# A fitted model's guesses for known or invented materials (not calculations)

With ML-hybrid DFT (HSE06), we obtain for monoclinic WTeSe [#8] a predicted band gap of 1.20 eV. With ML-hybrid DFT (HSE06), we obtain for an I substitutional on Se (I_Se) in hexagonal Te₂Se [#186] (remark: further charges may be stable) a (+/0) charge transition level above the VBM of 0.82 eV. With ML-DFT (r2SCAN), we obtain for orthorhombic ScNb₂C₃ [#62] a bulk elastic modulus of 266 GPa. With ML-r2SCAN+rVV10, we obtain for tetragonal RbPdVO₄ [#140] an effective mass (holes) of 4.0 m_e. With ML-r2SCAN+rVV10, we obtain for Ta3Bi5 [P-3m1] a ħω_p of 2.79 eV. Calculations on rhombohedral CaLa₂Ir(112̄3) [#160] with ML-DFT (r2SCAN) yield an electron work function of 2.67 eV. Calculations on La4Co5Ir [C2/m] with ML-hybrid DFT (HSE06) yield a predicted band gap of 0.00 eV. With ML-r2SCAN+rVV10, we obtain for Pd5CuZnH3 [I4mm] a predicted band gap of 0.00 eV. Calculations on monoclinic Tl₃SnBiTe₄(312̄) [#8] with ML-r2SCAN+rVV10 yield a specific surface energy of 0.33 J m-2. Calculations on bilayer TaCoTe₃ with ML-r2SCAN+rVV10 (remark: this method failed a lab check) yield a work of separation W_sep of 0.339 J m-2. Calculations on Sc₃RuC₄ on top of GaAs(100) with ML-DFT (r2SCAN) yield an interface energy per unit area of -0.31 J m-2. Calculations on tetragonal Nb₄WMo₃(113) [#123] with ML-DFT (r2SCAN) yield an electron work function of 3.89 eV. Calculations on rhombohedral Li₂CuGe₂(0001) [#166] with ML-DFT (r2SCAN) yield an electron work function of 2.75 eV. With ML-DFT (r2SCAN), we obtain for Ba2Sb2O7 [Fd-3m] an ε_inf of 4.57. Calculations on bilayer Ti₂BiTe₂ with ML-r2SCAN+rVV10 (remark: this method failed a lab check) yield a work of separation W_sep of 0.376 J m-2. Calculations on rhombohedral YRhF₆ [#148] with ML-DFT (r2SCAN) yield an effective mass (holes) of 15.8 m_e. Calculations on a C substitutional on N (C_N) in cubic scandium nitride [#225] with ML-DD-RSH-CAM (remark: further charges may be stable) yield a (+/0) charge transition level above the VBM of 0.10 eV. Calculations on orthorhombic CaZrSc₂Si₂O₉ [#46] with ML-DFT (r2SCAN) yield a bulk elastic modulus of 154 GPa. Calculations on bilayer PdC₄N₂H₈O₄ with ML-r2SCAN+rVV10 (remark: this method failed a lab check) yield a work of separation W_sep of 0.399 J m-2. With ML-r2SCAN with hybrid band edges, we obtain for NbO₁.₈₂N₀.₄₅ in contact with Si (remark: a learned potential made the glass; this method failed a lab check) a conduction-band offset ΔE_c (barrier for electrons) of -0.08 eV. With ML-r2SCAN+rVV10 with HSE06 band edges, we obtain for R-3 Ba2BiSbO6(11-20) on Pnma Bi2S3(100) a VBM of Ba₂BiSbO₆ relative to Bi₂S₃ of -0.01 eV. Calculations on the S–Ho antisite pair in orthorhombic Ho₃GaS₆ [#36] (charge: 0) with ML-DFT (r2SCAN) yield a formation energy of a close antisite pair of 5.55 eV. Calculations on tetragonal Na₁₈Eu₂GeBr₂₄ [#123] (calculated at 300 K) with ML-r2SCAN+rVV10 yield a phonon thermal conductivity of the isotopically pure crystal of 0.79 W/m·K. With ML-r2SCAN, without spin-orbit coupling, averaged at 300 K, over all directions, we obtain for cubic Pb₂ZnTeO₆ [#225] an average hole effective mass of 1.31 m_e.